Surrogate-model predictions

## monoclinic Bi2In4S9(100)/cubic CuCl(110) stack
ML-predicted r²SCAN+rVV10 results
work per unit area to separate the interface into two free surfaces: 0.4 J/m2

## Pt(111) in contact with cubic perovskite-structured KMgF3(110)
ML-predicted r²SCAN+rVV10 results
remark: this method failed a lab check: a work of adhesion's change between two substrates
reversible work per unit area to separate the interface into two free surfaces: 0.5 J/m2

## cubic LaRu2(110)/pyrochlore Bi2Ir2O7(110) stack
ML-predicted r²SCAN+rVV10 results
work per unit area to separate the interface into two free surfaces: 3.7 J/m2

## P6222 TaGe2(10-11) on C2/m CoGe(110)
ML-predicted r²SCAN+rVV10 results
work per unit area to separate the interface into two free surfaces: 3.1 J/m2

## RuAl(110) on Mo5Si3(101) (W5Si3 structure)
ML-predicted r²SCAN+rVV10 results
remark: this method has passed no lab check, and failed one on pairs that react
reversible work per unit area to separate the interface into two free surfaces: 4.3 J/m2

## Pnma Ir2Si(010) on Pmmn Cu3Ge(100)
ML-predicted r²SCAN+rVV10 results
work per unit area to separate the interface into two free surfaces: 3.3 J/m2

## orthorhombic Y3Ge5(011)/rhombohedral Ba3As2O8(01-15) stack
ML-predicted r²SCAN+rVV10 results
remark: this method failed a lab check: work of separation
work per unit area to separate the interface into two free surfaces: 1.1 J/m2

## P-62m TaN(10-10) on R-3m CaCN2(11-20)
ML-predicted r²SCAN+rVV10 results
remark: this method failed a lab check: work of separation
work per unit area to separate the interface into two free surfaces: 1.6 J/m2

## hexagonal Ti2InN(0001)/NaCl-type GdSb(100) stack
ML-predicted r²SCAN+rVV10 results
work per unit area to separate the interface into two free surfaces: 2.9 J/m2

## Pd(001) in contact with scheelite-structured PbWO4(001)
ML-predicted r²SCAN+rVV10 results
remark: this method failed a lab check: a work of adhesion's change between two substrates
reversible work per unit area to separate the interface into two free surfaces: 0.9 J/m2

## tetragonal Nb3Si(100)/rhombohedral HgIn(01-12) stack
ML-predicted r²SCAN+rVV10 results
work per unit area to separate the interface into two free surfaces: 2.3 J/m2

## orthorhombic PtGe(101)/rhombohedral RbErO2(0001) stack
ML-predicted r²SCAN+rVV10 results
remark: this method failed a lab check: work of separation
work per unit area to separate the interface into two free surfaces: 0.4 J/m2

## cubic FeRh(111)/NaCl-type LiI(100) stack
ML-predicted r²SCAN+rVV10 results
remark: this method failed a lab check: work of separation
work per unit area to separate the interface into two free surfaces: 0.8 J/m2

## cubic ScPt3(110)/rhombohedral Zr3O(11-23) stack
ML-predicted r²SCAN+rVV10 results
work per unit area to separate the interface into two free surfaces: 4.8 J/m2

## Cmcm ScSi(010) on P-3m1 Hf2N2S(01-11)
ML-predicted r²SCAN+rVV10 results
remark: this method failed a lab check: work of separation
work per unit area to separate the interface into two free surfaces: 1.2 J/m2

## tetragonal Na3PaF8(110)/α-CaF2(110) stack
ML-predicted r²SCAN+rVV10 results
work per unit area to separate the interface into two free surfaces: 0.6 J/m2